Rough figures, taken from calculations and perturbed at random

Compound  Case  Method  Remark  Result
monoclinic HfO2  complex of Zr substituting for Hf and Al on the Hf sublattice at nearest-neighbour separation  approximate HSE06  the host may rearrange around Al_Hf–Zr_Hf(+1)  +1/0 thermodynamic level (from VBM) 0.21 eV
α-Al2O3  nearest-neighbor pair of substitutional calcium on the aluminum sublattice and calcium in place of one aluminum atom  approximate HSE06  -  Fermi-level-dependent binding energy at the conduction band's bottom -0.3 eV